# Predictions of a model fitted to DFT for known or invented materials

Cs2NbS6Se2Te2 (No. 7)
functional: ML-r2SCAN and r2SCAN+rVV10
ion-clamped dielectric constant: 6.5

BrO3TaTe (No. 14)
functional: ML-r2SCAN and r2SCAN+rVV10
ion-clamped dielectric constant: 5.0